Estimates for ideal, clean interfaces

Compound & Functional & Remark & Result \\
\hline
tetragonal SnO$_{2}$(110) on top of monoclinic HfSe$_{3}$(001) & ML-predicted r2SCAN+rVV10 & - & ideal work of separation (W$_{sep}$) 0.3 J m⁻² \\
α-Ti$_{3}$AlC$_{2}$(0001) on top of rhombohedral Ti$_{5}$Al$_{2}$C$_{3}$(0001) & ML-predicted r2SCAN+rVV10 & - & ideal work of separation (W$_{sep}$) 4.6 J m⁻² \\
Nb(110) deposited on BN(110) (zinc blende type) & ML-predicted r2SCAN+rVV10 & this method failed its lab check & separation work 2.7 J m⁻² \\
Fm-3m CeO2(110) on R-3m NaTmS2(10-14) & ML-predicted r2SCAN+rVV10 & - & ideal work of separation (W$_{sep}$) 1.3 J m⁻² \\